Surrogate-model predictions for known or invented materials (not first-principles results).

We ran ML-HSE06 on the point defect Sr(Rb) in tetragonal ZnRb3H5 (#140) (remark: further charges may be stable) and found that its charge-state transition level (+1/0) referenced to the VBM is 3.9 eV.

When the interface of Zn0.1875Cd0.8125Te with Hg0.375Cd0.625S0.25Te0.75, pseudomorphic on CdTe(001) is calculated with ML-HSE06 + spin-orbit coupling (remark: this method failed a lab check), the CBO (second layer − the first layer) is -0.7 eV.

When the (107) surface of TiCo2As (I-4m2) is calculated with ML-r2SCAN, the work function is 4.2 eV.

We ran ML-r2SCAN on rhombohedral Tl2SiI6O18 (#148) and found that its CBM effective mass is 1.8 m₀.

We ran ML-r2SCAN+rVV10 with HSE06 band edges on the 1L-SnS2/Ti2CCl2 interface (remark: this method failed a lab check) and found that its φBn is 0.3 eV.

When melt-quenched amorphous Sb16Te64Y20 is calculated with ML-r2SCAN+rVV10 (remark: a learned potential made the glass), the energy of formation is -0.5 eV atom⁻¹.

When cubic Ge(110)/palmierite-type Ba3V2O8(01-12) is calculated with ML-r2SCAN+rVV10 with HSE06 band edges, the VBO (film − the substrate) is 4.3 eV.

When Ia-3 Y2O3(110) on I4/mmm Cs2HgO2(101) is calculated with ML-r2SCAN+rVV10 with HSE06 band edges, the VBO (film − the substrate) is 0.0 eV.

When Mo3Nb on top of HfO2 is calculated with ML-r2SCAN (remark: a learned potential made the glass; this method failed a lab check), the WF_eff is 3.8 eV.

We ran ML-HSE06 on CuAg12Sb2S10 (Amm2) and found that its predicted electronic band gap is 0.0 eV.

We ran ML-r2SCAN+rVV10 on melt-quenched amorphous Zr0.96Ga0.04O1.98 (remark: a learned potential made the glass) and found that its modulus of elasticity in tension is 140 GPa.

When Ce2Gd3Zr10Sc15 (Cmmm) is calculated with ML-r2SCAN, the modulus of rigidity (G) is 32 GPa.

We ran ML-r2SCAN on rhombohedral GaNi2Co2 (#166) and found that its Drude plasma frequency is 5.9 eV.

We ran ML-r2SCAN on monoclinic MgMoO4 (magnesium molybdate) (#13) and found that its orientation-averaged linear expansion coefficient α(300 K) is 9 10⁻⁶/K.

When monoclinic ScHfNaS3O9 (#10) is calculated with ML-HSE06, the electronic contribution to the dielectric constant is 3.1.

We ran ML-r2SCAN+rVV10 with HSE06 band edges on the 1L-MoS2/1T-TaS2 interface (remark: this method failed a lab check) and found that its φBn is 1.1 eV.

When La3As2Hf (P-6m2) is calculated with ML-r2SCAN+rVV10, the modulus of rigidity (G) is 33 GPa.

We ran ML-r2SCAN and r2SCAN+rVV10 on Zn3MgTe4 (I-42m) and found that its static relative permittivity is 9.

We ran ML-r2SCAN on monoclinic Zn8Sc3Ba (#12) and found that its electron-phonon resistivity at 300 K is 59 μΩ·cm.

We ran ML-r2SCAN on hexagonal ZrTi7Si12Mo12 (#187) and found that its K0 is 209 GPa.

When the point defect Cl(O) in monoclinic TaAlCaO5 (#15) is calculated with ML-DD-RSH-CAM (remark: further charges may be stable), the charge-state transition level (0/-1) referenced to the VBM is 6.4 eV.

We ran ML-PBEsol+U on monoclinic BiInCaSrO6 (#14) and found that its static relative permittivity is 20.

We ran ML-r2SCAN on the (0001) surface of Ca3Sc2In2O9 (R-3) and found that its VBM depth below vacuum is 4.4 eV.

We ran ML-r2SCAN+rVV10 with HSE06 band edges on the 1L-BiOBr/Pd(110) interface (remark: this method failed a lab check) and found that its φBn is -0.2 eV.